Surrogate-model predictions for known or invented materials.

Task: estimate the ML-r2SCANh result for Sn3GeW2O9F2 (P6_3mc).
Answer: predicted electronic band gap 3.65 eV

Q: What does ML-r2SCAN+rVV10 give for Fm-3m CoSi2(111) on Ccce AuSn4(010) (remark: this method failed a lab check)?
A: The work of separation (WoS) is 1.52 J/m².

Q: What does ML-r²SCAN give for Se51Te21Ge19In9 glass (remark: a learned potential made the glass)?
A: The static k value is 14.2.

Task: estimate the ML-r2SCAN+rVV10 result for Pm-3m RbHgF3(100) on Imm2 SrSi6N8(010) (remark: this method failed a lab check).
Answer: work of separation (WoS) 2.86 J/m²

Task: estimate the ML-r2SCAN+U result for the magnesium iron chloride Mg3FeCl8 (C2/m).
Answer: hole effective mass m_h* 17.6 m_e

Task: estimate the ML-r2SCANh result for the indium tungsten oxide In6WO12 (R-3).
Answer: static dielectric constant ε_0 34.5

Task: estimate the ML-r²SCAN result for Pd3GeO8 (Pm) (temperature: 300).
Answer: r2SCAN-BTE orientationally averaged lattice thermal conductivity at 300 K in the isotopically pure limit 44 W/(m K)

Task: estimate the ML-DD-RSH-CAM result for a H interstitial in magnesium vanadium oxide Mg2V2O7 (P-1) (remark: further charges may be stable).
Answer: E(+1/0) - E_VBM 2.51 eV

Task: estimate the ML-r2SCAN+rVV10 result for the sodium beryllium arsenide NaBeAs (P4/nmm) (remark: without LO-TO splitting).
Answer: maximum zone-center phonon frequency (no LO-TO splitting) 553 cm⁻¹

Q: What does ML-r2SCAN+rVV10 give for RbKTe2 (Pbam)?
A: The formation enthalpy is -1.01 eV/atom.

Q: What does ML-r2SCAN with HSE06 band edges give for a F vacancy in ZrUOF8 (P-1) (remark: further charges may be stable)?
A: The E(+1/0) - E_VBM is 3.50 eV.

Q: What does ML-r2SCAN with HSE06's shift give for amorphous Sc51Ta32Ge17 oxide (remark: a learned potential made the glass; this method failed a lab check)?
A: The predicted optical band gap E_g from the Tauc plot is 5.05 eV.

Task: estimate the ML-r²SCAN result for an intermetallic Au2Li(001) slab (Cmcm).
Answer: energy of sulfur adsorption with the regularized-restored SCAN (r²SCAN) functional -1.00 eV

Q: What does ML-r²SCAN give for the crystalline Au3TiN4/HfO2 interface (remark: a learned potential made the glass; this method failed a lab check)?
A: The effective work function of the metal on the dielectric is 4.44 eV.

Task: estimate the ML-HSE06 result for Ca15PbHfO3(SeO3)15 (P1).
Answer: electronic contribution to the dielectric constant 3.21

Task: estimate the ML-r²SCAN result for intermetallic ScRh6Ga5 (Cmmm).
Answer: bulk modulus B_0 201 GPa